Crystal, Symmetry, Functional, Bulk modulus [GPa]
GaRbPo2, I4/mcm, ML-r2SCAN+rVV10, 20.2